Output of a DFT surrogate (not first-principles results).

Calculations on ZrTa₂Mo₃O₁₄ (space group #2) with ML-HSE06+D3 yield a predicted energy gap of 1.30 eV. Calculations on RbAg₂TaSe₄ (space group #40) with ML-DD-RSH-CAM with spin-orbit coupling yield a predicted energy gap of 3.22 eV. Calculations on Cs₂GdScS₄ (space group #3) with ML-HSE yield a predicted energy gap of 2.97 eV. Calculations on Na₂PuF₆ (space group #162) with ML-HSE yield a predicted energy gap of 3.92 eV. Calculations on Be₃Zn₅Hg₂O₁₀ (space group #5) with ML-GW (G0W0@r2SCAN) yield a predicted energy gap of 2.44 eV. Calculations on UCl₃·6H₂O (space group #13) with ML-HSE yield a predicted energy gap of 2.83 eV. With ML-HSE, we obtain for MnTi₂O₆ (space group #109) a predicted energy gap of 2.40 eV. With ML-HSE, we obtain for Sr6LaPN2F6 (space group C2/m) a predicted energy gap of 2.23 eV. With ML-HSE06 with spin-orbit coupling, we obtain for Sc₂ZnCu₂GeTe₁₄ (space group #121) a predicted energy gap of 0.47 eV. With ML-HSE, we obtain for Cs₆NbSb₃ (space group #11) a predicted energy gap of 0.85 eV. Calculations on Rb₅KBr₆ (space group #12) with ML-HSE yield a predicted energy gap of 5.57 eV. Calculations on TiCl₂·2H₂O (space group #33) with ML-HSE yield a predicted energy gap of 3.23 eV. With ML-HSE, we obtain for Co₂PdSe₄ (space group #12) a predicted energy gap of 0.00 eV. Calculations on SnHF2 (space group Fm-3m) with ML-DD-RSH-CAM with spin-orbit coupling yield a predicted energy gap of 5.57 eV. With ML-HSE, we obtain for C₁₅H₉BF₂O₃ (space group #2) a predicted energy gap of 2.85 eV. Calculations on Ag₉BiS₆ (space group #147) with ML-HSE yield a predicted energy gap of 1.25 eV.